Neural-network predictions (not first-principles results).

With ML-r2SCAN+U shifted to the HSE06 gap, we obtain for FeAc2O4 (space group P-1) a Abbe number of 21.5.
With ML-r2SCAN+rVV10 shifted to the HSE06 gap, we obtain for Ag3BTe3 (space group P21/c) a Abbe number of 7.2.
With ML-r2SCAN shifted to the HSE06 gap, we obtain for PbHf4O9 (space group C2) a Abbe number of 33.8.
With ML-r2SCAN+rVV10 shifted to the HSE06 gap, we obtain for MoB2S4 (space group P-6m2) a Abbe number of 9.8.
With ML-r2SCAN+U shifted to the HSE06 gap, we obtain for Eu2MgNiO6 (space group P1) a Abbe number of 5.01.
Calculations on Cs2Se5O16 (space group C2/c) with ML-r2SCAN shifted to the HSE06 gap yield a Abbe number of 41.4.
Calculations on C24H24P2O8 (space group P-1) with ML-r2SCAN+rVV10 shifted to the HSE06 gap yield a Abbe number of 20.0.
With ML-r2SCAN+rVV10 shifted to the HSE06 gap, we obtain for C24H20Br2O2 (space group P-43m) a Abbe number of 14.4.
With ML-r2SCAN shifted to the HSE06 gap, we obtain for RbScSe2 (space group Cm) a Abbe number of 8.7.
Calculations on Na5PaO8 (space group Cmmm) with ML-r2SCAN+U+rVV10 shifted to the HSE06 gap yield a Abbe number of 39.9.
With ML-r2SCAN+rVV10 shifted to the HSE06 gap, we obtain for RbLiLaCl5 (space group C2/c) a Abbe number of 45.1.
Calculations on CdNpO2(TeO3)2 (space group C2/c) with ML-r2SCAN+rVV10 shifted to the HSE06 gap yield a Abbe number of 29.3.
With ML-r2SCAN+rVV10 shifted to the HSE06 gap, we obtain for La2GeCl2 (space group P-3m1) a Abbe number of 7.6.
With ML-r2SCAN shifted to the HSE06 gap, we obtain for Ra3V2PdO7 (space group Cmmm) a Abbe number of 9.6.
With ML-r2SCAN+rVV10 shifted to the HSE06 gap, we obtain for CaSn3Cl8 (space group R-3m) a Abbe number of 17.2.
Calculations on SrTi(AsO4)2 (space group C2/m) with ML-r2SCAN shifted to the HSE06 gap yield a Abbe number of 29.9.
Calculations on Ge4H6FeO6 (space group P212121) with ML-r2SCAN+U+rVV10 shifted to the HSE06 gap yield a Abbe number of 34.6.
Calculations on Zn(N3)2 (space group P21/c) with ML-r2SCAN+rVV10 shifted to the HSE06 gap yield a Abbe number of 26.4.
With ML-r2SCAN+rVV10 shifted to the HSE06 gap, we obtain for Na2TlSbCl6 (space group R3) a Abbe number of 17.6.
With ML-r2SCAN shifted to the HSE06 gap with spin–orbit coupling, we obtain for RbK5I6 (space group Pm) a Abbe number of 26.8.
With ML-r2SCAN+rVV10 shifted to the HSE06 gap, we obtain for C4H8Br4O2Sn (space group Pbcn) a Abbe number of 19.6.
Calculations on MgInGaO4 (space group Imma) with ML-r2SCAN+U shifted to the HSE06 gap yield a Abbe number of 33.9.
Calculations on Zn19H15NO4 (space group Cm) with ML-r2SCAN+rVV10 shifted to the HSE06 gap yield a Abbe number of 8.9.
With ML-r2SCAN shifted to the HSE06 gap, we obtain for ScRhF6 (space group R-3) a Abbe number of 38.8.